Estimates for ideal, clean interfaces

Crystal, Method, Remark, Work of separation [J/m²]
P4_2/mnm IrO2(110) on top of Cmc2_1 WP2(021), estimated r²SCAN+rVV10, -, 2.21
Fm-3m Al(111) on top of R-3m SrNiF6(11-20), estimated r²SCAN+rVV10, this method failed a lab check: work of separation, 3.39
P6_3/mmc C(0001) on top of I4_1/a CaWO4(001), estimated r²SCAN+rVV10, this method failed a lab check: work of separation, 0.31
Fm-3m Pt(110) on top of I4/mcm V5Si3(100), estimated r²SCAN+rVV10, -, 5.88
P2_1/m HfSe3(001) on top of I-42d ZnGeP2(110), estimated r²SCAN+rVV10, -, 0.38
P4/mmm TiAl(001) on top of I4_1/amd Sn(101), estimated r²SCAN+rVV10, -, 3.38
Ag(001)/N-ended Ti3AlN(001) (antiperovskite structure) interface, estimated r²SCAN+rVV10, "this method has passed no lab check, and failed one on pairs that react", 1.89
Cmcm TaB(001) on top of C2/m TaAs2(10-1), estimated r²SCAN+rVV10, -, 2.76
P2_1/m HfS3(001) on top of P4_2/nmc HfO2(001), estimated r²SCAN+rVV10, -, 0.36
Fd-3m PrMg2(110) on top of Fm-3m YH2(110), estimated r²SCAN+rVV10, -, 1.69
Pm-3m SrHg(100) on top of Pnma LaAsTe(101), estimated r²SCAN+rVV10, this method failed a lab check: work of separation, 1.1
P-62m Pd2Si(0001) on top of R-3m YOF(0001), estimated r²SCAN+rVV10, this method failed a lab check: work of separation, 0.52
Pm-3m HfRu(100) on top of Pnma NiSi(001), estimated r²SCAN+rVV10, -, 4.48
Fe(110)/ZrO2(001) (tetragonal zirconia structure) interface, estimated r²SCAN+rVV10, this method failed a lab check: a work of adhesion's change between two substrates, 1.82
Cmcm SrSn(001) on Pnma Nb2C(100), estimated r²SCAN+rVV10, -, 2.11
P-62m Yb3Si5(10-11) on top of Cmcm Pd3Te2(010), estimated r²SCAN+rVV10, -, 2.4
Pna2_1 ZnSiN2(010) on top of P-3m1 Rb2PtC2(10-10), estimated r²SCAN+rVV10, -, 0.71
P63/mcm Hf5Ge3(10-10) on Fd-3m Si(110), estimated r²SCAN+rVV10, this method failed a lab check: work of separation, 3.58
Cmcm LaRh(010) on top of I4/mcm KInTe2(211), estimated r²SCAN+rVV10, this method failed a lab check: work of separation, 1.03
Cu3Au(111)/TiB(101) (FeB structure) interface, estimated r²SCAN+rVV10, "this method has passed no lab check, and failed one on pairs that react", 3.01
P4_2/nmc HfO2(100) on top of Pnma ScAlO3(001), estimated r²SCAN+rVV10, -, 2.36
P42/mnm TaO2(110) on P63/mmc Ti2AlN(10-10), estimated r²SCAN+rVV10, -, 1.63
P2_12_12 Pd7Se4(010) on top of Ibam Ba2ZnBi2(110), estimated r²SCAN+rVV10, this method failed a lab check: work of separation, 1.56
I4/mcm Cr5B3(101) on top of Fm-3m Co2MnGa(100), estimated r²SCAN+rVV10, -, 5.65